- Sb2Se2S [R3m, #160], Cl incorporated on the Se sublattice: ML-DD-RSH-CAM (remark: further charges may be stable) transition level above valence band (+1/0) 0.8 eV
- interface of NaNbO3 with SrZrO3, coherently strained to (001)-oriented LaScO3: an ML model of a dielectric-dependent hybrid+SOC (remark: this method failed a lab check) hole barrier from the first layer into the second 0.7 eV
- interface of β-Al0.25In0.25Ga1.5O3 with β-AlxIn1−xGaO3 (x = 0.5), coherently strained to (−201)-oriented β-AlIn0.25Ga0.75O3: an ML model of a dielectric-dependent hybrid+SOC (remark: this method failed a lab check) hole barrier from the first layer into the second -0.3 eV
- orthorhombic YF3(010) on chalcopyrite AgGaTe2(101): ML-r2SCAN+rVV10 with HSE06 band edges valence offset (film less substrate) -5.7 eV
- amorphous Si44Sb4Te49S3: ML-HSE06 (remark: a learned potential made the glass) estimated gap without tail states 1.8 eV
- CaCuZn [C2/m, #12]: ML-r²SCAN shear modulus 22 GPa
- Cs5H2F3 [P4mm, #99]: ML-r2SCAN+rVV10 shear modulus 8 GPa
- SiS2 (silicon(IV) sulfide) [P2_1/c, #14], B incorporated on the Si sublattice: ML-HSE06 (remark: further charges may be stable) transition level above valence band (+1/0) 0.8 eV
- Ba2AlTaO6 [Fm-3m]: ML-HSE06 electronic permittivity 4.1
- Zn(0001)/BaWO4(101) (scheelite type) stack: ML-r2SCAN+rVV10 (remark: this method failed a lab check) work of separation 0.5 J/m²
- C14H12N2S4 [P6_3mc, #186]: ML-r²SCAN bulk modulus 10 GPa
- NbSe [Cmmm], (010) surface: ML-r²SCAN work function 4.0 eV
- La3CuSnSe7 [P6_3, #173], Cu-on-Sn antisite: ML-HSE06 (remark: further charges may be stable) transition level above valence band (0/-1) 0.3 eV
- Fe2Co8Pt7Rh7 [F-43m], (110) surface: ML-r²SCAN adsorption energy of O by r2SCAN -0.2 eV
- TiZn2 on 6H-SiC(000-1): ML-r²SCAN interface energy 1.2 J/m²
- non-crystalline In2O3-SnO2-SiO2-GeO2 (molar ratio 19.8:37.1:25.1:18): ML-r2SCAN+rVV10 (remark: a learned potential made the glass) Young's modulus 96 GPa